At the ML-r2SCAN+rVV10 level, the Ca$_{2}$N–1L-MoSe$_{2}$ interface shows an unrelaxed interfacial cleavage energy of 1.55 J/m2.
According to ML-r2SCAN+rVV10, the WSi$_{2}$ (110)–1L-PtS$_{2}$ interface has an unrelaxed interfacial cleavage energy of 1.43 J/m2.
At the ML-r2SCAN+rVV10 level, the Ti (11-20)–1L-PdS$_{2}$ interface shows an unrelaxed interfacial cleavage energy of 7.55 J/m2.
At the ML-r2SCAN+rVV10 level, the Co (0001)–1L-phosphorene interface shows an unrelaxed interfacial cleavage energy of 3.27 J/m2.
At the ML-r2SCAN+rVV10 level, monolayer BiOCl on RhTe2 shows an unrelaxed interfacial cleavage energy of 0.23 J/m2.
According to ML-r2SCAN+rVV10, the TaC (100)–1L-WSi$_{2}$N$_{4}$ interface has an unrelaxed interfacial cleavage energy of 0.44 J/m2.
At the ML-r2SCAN+rVV10 level, the TiC (100)–1L-antimonene interface shows an unrelaxed interfacial cleavage energy of 0.60 J/m2.
According to ML-r2SCAN+rVV10, the Ti (0001)–1L-BiOCl interface has an unrelaxed interfacial cleavage energy of 5.40 J/m2.
At the ML-r2SCAN+rVV10 level, the TiSe$_{2}$–1L-ZrSe$_{2}$ interface shows an unrelaxed interfacial cleavage energy of 0.25 J/m2.
At the ML-r2SCAN+rVV10 level, the Ag (110)–1L-Bi$_{2}$Se$_{3}$ interface shows an unrelaxed interfacial cleavage energy of 0.84 J/m2.
According to ML-r2SCAN+rVV10, the Ti (10-11)–1L-HfS$_{2}$ interface has an unrelaxed interfacial cleavage energy of 3.34 J/m2.